Approximate values from a learned model for possibly hypothetical materials

compound; symmetry; system; theory; remark; result
monoclinic Bi₂BaF₈; C2/m; -; ML-r2SCAN+rVV10; -; effective mass (holes) 2.1 m0
hexagonal W₁₉KC₃₀; P6̄; (123̄0) surface plane; ML-r²SCAN; -; electron work function 4.4 eV
cubic Li₃NbO₄(110)/cubic LaAlO₃(110) interface; -; -; ML-r2SCAN+rVV10 with HSE06 band edges; -; barrier height for holes going from the film to the substrate -0.5 eV
CoAsS; Pca21; (010) surface; ML-r2SCAN+rVV10; -; ionisation energy 5.5 eV
orthorhombic Cd₂ZnS₃; Cmc2₁; absolute temperature 300 K; ML-r2SCAN+rVV10; -; lattice thermal conductivity κ_pure of isotopically pure material 8 W m-1 K-1
Li2SnSe3; Cc; -; ML-r2SCAN+rVV10; -; effective mass of electrons 0.3 m0
amorphous Al54Ca26B20 oxide; -; -; ML-r2SCAN with HSE06's shift; "a learned potential made the glass; this method failed a lab check"; predicted Tauc-plot optical bandgap 5.9 eV
amorphous SiO₂–HfO₂ dielectric stack whose Be–P–O interlayer contains 3.6×10¹⁴ cations per square centimetre (50% Be and 50% P); -; -; ML-r²SCAN; "a learned potential made the glass; this method failed a lab check; the HfO2 is largely crystalline"; shift in threshold voltage -0.13 V
tetragonal Ga₄In₃ZnCa₂; P4̄m2; -; ML-r²SCAN; -; heat of formation -0.3 eV per atom
B2 BaS; -; (110) surface plane, from the bulk band edges; ML-r2SCAN+rVV10; -; ionisation energy 4.1 eV
amorphous IGTO (Ga:Sn:In = 53:29:18); -; -; ML-r²SCAN; a learned potential made the glass; low-frequency dielectric constant 13
tetragonal Sc₈Mg₃BeS₁₆; P4̄m2; -; ML-HSE; -; predicted band-gap energy 2.3 eV
In₀.₃₇₅Al₀.₆₂₅As₀.₅₆₂₅Sb₀.₄₃₇₅/AlAsSb (93.75% Sb) (substrate: GaSb(001)); -; -; ML-HSE06+SOC; this method failed a lab check; barrier height for electrons going from the first layer to the second layer 0.4 eV
orthorhombic Cu₂SnTe₃(010) on trigonal GeO₂(011̄1), fit 2; -; -; ML-r2SCAN+rVV10; this method failed a lab check; work of separation 0.9 J/m²
amorphous Ta37W34Ge29 oxide; -; -; ML-r2SCAN with HSE06's shift; "a learned potential made the glass; this method failed a lab check"; predicted Tauc-plot optical bandgap 4.3 eV
Sr2AgBiO6; P21/c; O migration by the vacancy mechanism, charge: -2, path: the easiest; ML-r2SCAN on a learned potential's paths; -; diffusion barrier 1.0 eV
hexagonal In₇Nb₂N; P6̄m2; -; ML-r²SCAN; -; bulk modulus B 70 GPa
orthorhombic Ca₂TlBr₅; Cmcm; -; ML-HSE; -; predicted band-gap energy 4.9 eV
MnRh4Al3; Pmmm; neutral Al vacancy, Al-rich; ML-r²SCAN; -; E_form 3.4 eV
amorphous Si18Se15Te67; -; -; ML-r2SCAN with HSE06's shift; "a learned potential made the glass; this method failed a lab check"; predicted Tauc-plot optical bandgap 0.8 eV
K2PdO2; Immm; -; ML-PBE0; without LO-TO splitting; highest phonon wavenumber at q = 0 (without LO–TO splitting) 531 cm⁻¹
amorphous gallium aluminum phosphorus oxide (Al/(Ga+Al+P) = 0.36, P/(Ga+Al+P) = 0.04); -; -; ML-r2SCAN with HSE06's shift; "a learned potential made the glass; this method failed a lab check"; predicted Tauc-plot optical bandgap 4.0 eV
Al0.5625Ga0.4375Sb/In0.1875Al0.5625Ga0.25As on GaSb(001); -; -; ML-HSE06+SOC; this method failed a lab check; barrier height for holes going from the first layer to the second layer 0.4 eV
rhombohedral LuInO₃; R3c; -; ML-r²SCAN; without LO-TO splitting; highest phonon wavenumber at q = 0 (without LO–TO splitting) 619 cm⁻¹
Ta3Te3Pb2Au9Se11; R3m; -; ML-r²SCAN; -; high-frequency relative permittivity 10
amorphous In-Te-Ga (34 at.% Te and 27 at.% Ga, balance In); -; -; ML-r2SCAN with HSE06's shift; "a learned potential made the glass; this method failed a lab check"; predicted Tauc-plot optical bandgap 0.4 eV
hexagonal AgK₄CsAs₂; P6₃/mmc; -; ML-r2SCAN+rVV10; -; effective mass (holes) 3 m0
monoclinic PuUK₂Se₄; P2/m; -; ML-r2SCAN+rVV10; -; Drude plasma energy ħΩ_p 0.5 eV
LiBiO2; Pnma; -; ML-r²SCAN; without LO-TO splitting; highest phonon wavenumber at q = 0 (without LO–TO splitting) 640 cm⁻¹
monoclinic Ga₂Se₃(010) on monoclinic HfSe₃(001); -; -; ML-r2SCAN+rVV10; this method failed a lab check; work of separation 0.3 J/m²
Al₀.₆Zr₀.₄O₁.₄₆N₀.₁₆/3C-SiC; -; -; ML-r2SCAN with hybrid band edges; "a learned potential made the glass; this method failed a lab check"; barrier height for electrons going from the semiconductor to the insulator 2.1 eV
B₀.₅Be₀.₅O₁.₅Tb₀.₁₇/4H-SiC; -; -; ML-r2SCAN with hybrid band edges; "a learned potential made the glass; this method failed a lab check; 4f levels left out"; barrier height for electrons going from the semiconductor to the insulator 2.1 eV